Surrogate-model predictions

When the Ga_Sn-Cl_i complex in rutile SnO2 is calculated with ML-predicted HSE06 (remark: shallow levels aren't counted), the +2/+1 transition level relative to the CBM (downward) is 2.73 eV.